These calculated values have been blurred a little, so none is exact.

The metastable E(3+/2+) - E_VBM obtained with approximate r2SCAN for the (V_Y–N_O) defect complex in cubic yttrium(III) oxide (Ia-3, no. 206) is about -0.6 eV.
Estimated metastable E(3+/2+) - E_VBM for a vacancy of O next to interstitial H in theta-Al2O3 (C2/m) (approximate HSE06): about 3.2 eV.
Method: approximate r2SCAN; property: metastable E(+/0) - E_VBM; structure: the (V_O–V_Ge) defect complex in rutile germanium oxide (P4₂/mnm, no. 136) (remark: the host may rearrange around v_Ge–v_O(+1); v_Ge–v_O can rearrange into a lower defect); value: 0.20 eV.
For a system consisting of Na on Zn's site next to a vacancy of Zn in zinc-blende ZnS (F-43m) (remark: Na_Zn–v_Zn can rearrange into a lower defect), the approximate HSE06 metastable E(−/2−) - E_VBM is 1.74 eV.
We report the approximate r2SCAN metastable E(5−/6−) - E_VBM for the (V_Hf–Sn_Hf) defect complex in m-hafnium dioxide (remark: some electrons of Sn_Hf–v_Hf(-6) may be the host's own; Sn_Hf–v_Hf(-6) may not be converged; Sn_Hf–v_Hf can rearrange into a lower defect; the host may rearrange around Sn_Hf–v_Hf(-6)) as 3.9 eV.
Approximate r2SCAN predicts the metastable E(+/0) - E_VBM for S on C's site next to interstitial N in 4H-SiC (P63mc) to be about 2.6 eV.
Result for Hf on Si's site next to interstitial K in α-quartz SiO2 (P3221) (remark: the host may rearrange around Hf_Si–K_i(0)), approximate r2SCAN level, metastable E(+/0) - E_VBM: 5.9 eV.
Result for the (Hᵢ–S_O) defect complex in β-gallia, approximate r2SCAN level, metastable E(2+/+) - E_VBM: about -0.1 eV.
